Estimates for ideal, clean interfaces

Task: estimate the ML-estimated r²SCAN+rVV10 result for Pm-3m BaMoO3(110) on P4/nmm SrHBr(001) (remark: this method failed a lab check: work of separation).
Answer: work of separation (WoS) 0.79 J/m^2

Q: What does ML-estimated r²SCAN+rVV10 give for I4/m Ti5Te4(110) on Pnma ZrPtGe(100)?
A: The work of separation (WoS) is 2.02 J/m^2.

Q: What does ML-estimated r²SCAN+rVV10 give for Fm-3m Rh(110) on Cmcm YGe3(010)?
A: The work of separation (WoS) is 4.73 J/m^2.

Q: What does ML-estimated r²SCAN+rVV10 give for cubic TiW(111) [bcc (111)] on top of cubic NbN(100)?
A: The work of separation (WoS) is 3.65 J/m^2.

Task: estimate the ML-estimated r²SCAN+rVV10 result for CsCl-type YbPd(111) on top of bcc Na(110).
Answer: work of separation (WoS) 1.1 J/m^2

Task: estimate the ML-estimated r²SCAN+rVV10 result for P-6m2 WN(10-10) on Fd-3m ZnGa2O4(100) (remark: this method failed a lab check: work of separation).
Answer: work of separation (WoS) 1.86 J/m^2

Q: What does ML-estimated r²SCAN+rVV10 give for I41md NbAs(103) on R-3m KDyS2(0001) (remark: this method failed a lab check: work of separation)?
A: The work of separation (WoS) is 0.29 J/m^2.

Task: estimate the ML-estimated r²SCAN+rVV10 result for the baddeleyite-structured ZrO2(111)–Tl(0001) interface (remark: this method failed a lab check: a work of adhesion's change between two substrates).
Answer: interfacial cleavage energy 0.46 J/m^2

Q: What does ML-estimated r²SCAN+rVV10 give for Fm-3m La(100) on Pm-3m PrMg(100)?
A: The work of separation (WoS) is 1.57 J/m^2.

Q: What does ML-estimated r²SCAN+rVV10 give for hexagonal Cd(0001) on top of cubic FeNi3(111)?
A: The work of separation (WoS) is 2.28 J/m^2.

Task: estimate the ML-estimated r²SCAN+rVV10 result for P63/mmc NiSb(10-10) on Pmc21 AlGaN2(010) [wurtzite (10-10)] (remark: this method failed a lab check: work of separation).
Answer: work of separation (WoS) 1.21 J/m^2

Task: estimate the ML-estimated r²SCAN+rVV10 result for trigonal Ag2F(01-11) on top of cubic CuCl(110) (remark: this method failed a lab check: work of separation).
Answer: work of separation (WoS) 0.66 J/m^2

Task: estimate the ML-estimated r²SCAN+rVV10 result for orthorhombic Ta5B6(010) on top of hexagonal Pt2Si3(0001).
Answer: work of separation (WoS) 4.06 J/m^2

Q: What does ML-estimated r²SCAN+rVV10 give for the CaF2(110)–Pb(001) interface (remark: this method failed a lab check: a work of adhesion's change between two substrates)?
A: The interfacial cleavage energy is 0.3 J/m^2.

Q: What does ML-estimated r²SCAN+rVV10 give for cubic La(111) on top of hexagonal Ta3AlC2(0001)?
A: The work of separation (WoS) is 3.22 J/m^2.

Task: estimate the ML-estimated r²SCAN+rVV10 result for cubic TiC(100) on top of tetragonal Ti5Se4(110).
Answer: work of separation (WoS) 1.17 J/m^2

Q: What does ML-estimated r²SCAN+rVV10 give for P4/mmm CoPt(001) on P6222 NbGe2(10-11)?
A: The work of separation (WoS) is 3.87 J/m^2.

Q: What does ML-estimated r²SCAN+rVV10 give for rock-salt KF(100) on top of cubic C(111)?
A: The work of separation (WoS) is 0.29 J/m^2.

Q: What does ML-estimated r²SCAN+rVV10 give for tetragonal FePd(001) on top of defect chalcopyrite ZnAl2Te4(100) (remark: this method failed a lab check: work of separation)?
A: The work of separation (WoS) is 1.61 J/m^2.

Task: estimate the ML-estimated r²SCAN+rVV10 result for tetragonal BaHI(001) on top of orthorhombic SrZnO2(101).
Answer: work of separation (WoS) 0.28 J/m^2

Task: estimate the ML-estimated r²SCAN+rVV10 result for the LaPO4(010)–Sc(0001) interface (remark: this method failed a lab check: a work of adhesion's change between two substrates).
Answer: interfacial cleavage energy 1.11 J/m^2

Task: estimate the ML-estimated r²SCAN+rVV10 result for monoclinic CuAl(001) on top of tetragonal BaNb7O9(001).
Answer: work of separation (WoS) 1.43 J/m^2

Task: estimate the ML-estimated r²SCAN+rVV10 result for hexagonal MnSb(10-10) on top of hexagonal Ru(0001).
Answer: work of separation (WoS) 2.91 J/m^2

Q: What does ML-estimated r²SCAN+rVV10 give for rock-salt PaN(111) on top of hexagonal InN(0001)B (remark: this method failed a lab check: work of separation)?
A: The work of separation (WoS) is 6.57 J/m^2.